Properties predicted by machine learning for materials that may not exist (not simulated directly)

According to ML-r²SCAN+rVV10, C$_{24}$H$_{42}$As$_{2}$F$_{2}$Pd (space group P$\bar{1}$) has an effective mass of holes of 18.0 mₑ. At the ML-r²SCAN level, Ca$_{8}$Ba$_{3}$Ge$_{3}$C$_{3}$ (space group P4/nmm) shows an ω$_{p}$ of 1.43 eV. At the ML-r²SCAN level, RhPtAg (space group C2/m) shows a predicted energy gap of 0.00 eV. At the ML model of the study of a defect (r²SCAN, against HSE06's band edges, with one trapped carrier's self-interaction removed) level, Be$_\text{Al}$ in Al$_{3}$LaSrO$_{7}$ (space group Cmm2) (remark: further charges may be stable) shows a defect formation enthalpy at mid-gap E$_{F}$ under the growth conditions most favourable to the defect of 0.47 eV. According to ML-r²SCAN+rVV10, amorphous (SiO$_{2}$)$_{0.68}$(SrO)$_{0.22}$(ZrO$_{2}$)$_{0.1}$ (remark: a learned potential made the glass) has a density of 3.13 g/cm3. According to ML-r²SCAN, Al$_{2}$TiGe (space group P6$_{3}$/mmc) has a G of 61 GPa. At the ML-r²SCAN level, Y4RhCu2Zn (space group R-3m) shows an electrical resistivity at 300 K of 27.6 μΩ cm. According to ML-r²SCAN+rVV10, CdMg$_{4}$TeSe$_{4}$ (space group Imm2) has a G of 16.0 GPa. According to ML-r²SCAN+rVV10, ZrMgCs$_{4}$Br$_{8}$Cl$_{2}$ (space group R$\bar{3}$c) has a bulk modulus of 17.5 GPa. According to ML-r²SCAN, Rh$_{2}$Co$_{5}$V$_{20}$Hf$_{3}$ (space group P$\bar{6}$m2) has a G of 80 GPa. At the ML-r²SCAN level, Cu$_{2}$La$_{4}$Ca (space group R$\bar{3}$m) shows a G of 12.1 GPa. At the ML-r²SCAN level, AgTeO$_{3}$ (space group P3$_{2}$21) shows a formation enthalpy of -0.73 eV per atom. At the ML-HSE level, AlSr$_{3}$N (space group Pm$\bar{3}$m) shows a predicted energy gap of 0.00 eV. According to ML-r²SCAN+rVV10, CuZnPO3·2H2O (space group P21/c) has an effective mass of holes of 15.8 mₑ. At the ML-r²SCAN+rVV10 with HSE06 band edges level, the Bi(0001) [R$\bar{3}$m]/LaCuOS(001) [P4/nmm] interface (remark: this method failed a lab check) shows a Schottky barrier to the conduction band of 2.11 eV. At the ML-r²SCAN level, Cr$_{3}$Hf$_{3}$C (space group Fmm2) (remark: without LO-TO splitting) shows a top zone-centre optical mode of 600 cm-1.